All values below are estimates from a machine-learned model of what the named method would give, not calculations or measurements. Some random noise has been added.

Estimated pair binding energy (energy of the isolated neutral defects minus that of the neutral pair) for the first-neighbour pair formed by the S-on-Se substitution and an adsorbed Au atom in monolayer WSe2 (estimated HSE06): about 0.6 eV.
Q: What is the estimated HSE06 defect-pair binding energy (all species neutral, positive for attraction) for the Cu_Ge substitutional defect directly beside Ni on the Ge sublattice in Ge (Fd-3m)? A: about 0.08 eV.
Estimated r2SCAN puts the segregation energy (best interface site versus semiconductor bulk, negative values favour pile-up) for the Ti_i defect where VGe2 (CrSi2 type) meets SiGe(001) (remark: an idealized interface) at about -2.4 eV.
For the Al-on-Ge substitution at the boundary between Ge(111) and a film of Lu3Si5 (AlB2 type with ordered vacancies) (remark: an idealized interface), estimated r2SCAN gives the segregation energy (best interface site versus semiconductor bulk, negative values favour pile-up) as -0.9 eV.
Applied to one H atom in an interstitial position sitting between the ZrGe (FeB type) film and the Ge(111) surface (remark: an idealized interface), estimated r2SCAN gives the interface segregation energy (lowest-energy interface site minus semiconductor bulk site) as -0.9 eV.
The segregation energy (energy change on moving the dopant from inside the semiconductor to its most stable interface site) that estimated r2SCAN assigns to an interstitial Hf atom located at the Si(001)/amorphous SiO1.22N0.52 boundary (remark: an idealized interface; a learned potential made the glass) is -1.4 eV.
Within the estimated HSE06 approximation, the pair binding energy (energy of the isolated neutral defects minus that of the neutral pair) for the nearest-neighbour configuration of Se on the Ge sublattice and the Nb_Si substitutional defect in SiGe (F-43m) takes the value 1.5 eV.
